Calculated results with some random noise added

According to approximate r2SCAN, Sn migration by the interstitial mechanism in BN in P63/mmc (hexagonal, charge +2) has a rate-limiting migration barrier (within the (0 0 1) plane) of 0.47 eV.
At the approximate HSE06 level, the Al_Sn-In_Sn pair in rutile SnO2 (remark: Al_Sn–In_Sn(+2) can rearrange into a lower defect; the host may rearrange around Al_Sn–In_Sn(+2); the host may rearrange around Al_Sn–In_Sn(+1)) shows a +2/+1 level, VBM-referenced of -0.74 eV.
At the approximate HSE06 level, N on the O site beside As substituting for Si in α-quartz SiO2 shows a binding energy (attraction positive) for As_Si(+1) + N_O(0) → As_Si–N_O(+1) of 0.35 eV.
At the approximate HSE06 level, the Ge_Al-Mg_Al pair in α-Al2O3 shows a binding energy (positive if they attract) (Ge_Al(+1) + Mg_Al(-1) → Ge_Al–Mg_Al(0)) of 0.88 eV.
At the approximate HSE06 level, S occupying one O site next to one Sc atom in place of a host Hf atom in monoclinic HfO2 (remark: S_O–Sc_Hf(+5) may not be converged; the host may rearrange around S_O(+6); S_O(+6) may not be converged; a level of S_O–Sc_Hf may be missing) shows a reaction energy gain for S_O(+6) + Sc_Hf(-1) → S_O–Sc_Hf(+5) of 1.87 eV.
At the approximate r2SCAN level, the +1 state of interstitial Zr in GaP (zinc-blende, unpaired electrons: 3) (remark: If the spin changes on the way, to 1 unpaired electrons, the barrier in r2SCAN could be as low as 1.49 eV; If the spin changes on the way, to 1 unpaired electrons, the barrier in HSE06 could be as low as 1.59 eV) shows a hopping barrier for long-range diffusion (in all three dimensions) of 2.23 eV.
At the approximate hybrid DFT (HSE06) level, vanadium diffusing interstitially in bulk 2H-moly disulfide (+2 charge state, unpaired electrons: 3) (remark: r2SCAN's barrier changed by -0.14 eV from the smaller supercell to the larger, so it may not be converged in the cell's size) shows an E<sub>mig</sub> within the (0 0 1) plane of 1.5 eV.
At the approximate HSE06 level, In interstitial in the +1 charge state in zircon, ZrSiO4 shows a migration barrier (along [0 0 1]) of 0.19 eV.
At the approximate HSE06 level, indium replacing a gallium atom paired with a vacancy on the gallium site in beta-Ga2O3 (remark: In_Ga–v_Ga can rearrange into a lower defect; the host may rearrange around v_Ga(-2); v_Ga can rearrange into a lower defect) shows a fixed-charge binding energy (q = -2) of -0.29 eV.
At the approximate HSE06 level, a single H interstitial immediately neighbouring a single Ge atom replacing Al in 2H-AlN shows a transition level above valence band (0/-2) of 5.01 eV.
According to approximate HSE06, the nearest-neighbour configuration of the B-on-Mg substitution and N on the O sublattice in MgO in Fm-3m has a binding energy (attraction positive) for B_Mg(-1) + N_O(-1) → B_Mg–N_O(-2) of 1.65 eV.
According to approximate HSE06, the first-neighbour pair formed by La occupying one Hf site and substitutional La on the Hf site in Hf0.5Zr0.5O2 in hafnia's polar orthorhombic form, with Hf and Zr in alternate (001) planes (remark: the host may rearrange around La_Hf–La_Hf(0); La_Hf–La_Hf can rearrange into a lower defect) has an energy gain upon La_Hf(0) + La_Hf(0) → La_Hf–La_Hf(0) of 0.57 eV.
At the approximate HSE06 level, substitutional chlorine on the oxygen sublattice next to a nitrogen atom occupying an oxygen site in monoclinic ZrO2 in P21/c (remark: at or just beyond a band edge in HSE06) shows a transition level above valence band (-1/-2) of 5.14 eV.
At the approximate HSE06 level, Si substituting for C immediately neighbouring B substituting for C in 4H-SiC (remark: at or just beyond a band edge in HSE06) shows a transition level for +2/+1 relative to the VBM of -0.02 eV.
According to approximate HSE06, a nearest-neighbor pair of a vacant gallium site and beryllium replacing a gallium atom in zinc-blende GaSb (remark: at or just beyond a band edge in HSE06) has a -3/-4 level relative to the VBM of 0.59 eV.
According to approximate HSE06, a nearest-neighbor pair of a Ge atom occupying a Si site and C replacing a N atom in beta-Si3N4 (remark: some electrons of C_N–Ge_Si(-3) may be the host's own) has a binding energy for C_N(-1) + Ge_Si(-2) → C_N–Ge_Si(-3) of -1.21 eV.
At the approximate HSE06 level, the nearest-neighbour pair of the V_Ga defect and F occupying one N site in wurtzite GaN shows a fixed-charge binding energy (q = -1) of 4.43 eV.
According to approximate HSE06, a vacancy of Ge next to interstitial O in germanium has a binding energy of the complex formed via v_Ge(-2) + O_i(0) → v_Ge–O_i(-2) of 0.58 eV.
At the approximate HSE06 level, the As_Ga-Te_As pair in zinc-blende GaAs shows a binding energy at E_F = mid-gap of 0.27 eV.
According to approximate HSE06, the Mg_Cu-Na_Cu pair in cuprite Cu2O (remark: the host may rearrange around Mg_Cu–Na_Cu(-1); the host may rearrange around Mg_Cu(-1)) has a binding energy (Fermi level at the conduction band's bottom) of 0.9 eV.
According to approximate HSE06, substitutional N on the O site and Al occupying one Ge site side by side in rutile GeO2 in P42/mnm has a transition level above valence band (-1/-2) of 3.19 eV.
According to approximate HSE06, the S_C-V_C complex in diamond has a defect-pair binding energy for S_C(+1) + v_C(-1) → S_C–v_C(0) of 9.66 eV.
According to approximate r2SCAN, Zn atom at an interstitial site, q = +2 in La2O3 in P-3m1 (hexagonal) (remark: The lowest form's or the saddle's largest moves, in the smaller cell and then in HSE06, add up to over 0.8 Å, so HSE06's value is less sure) has a migration barrier (within the (0 0 1) plane) of 0.33 eV.
According to approximate r2SCAN, C on interstitial sites, q = 0 in zinc-blende ZnTe has a migration energy (in all three dimensions) of 1.26 eV.